ML-DFT-r2SCAN gives Ag4CaMgSc2 (R-3m) a longitudinal sound velocity vL of 4.1 km s⁻¹.